According to ML-r²SCAN+U, rhombohedral Ti₇MnSr₇CaO₂₄ (R3m) (evaluated at temperature T = 300 K) has an isotope-pure lattice thermal conductivity (LTC) of 3.8 W m⁻¹ K⁻¹.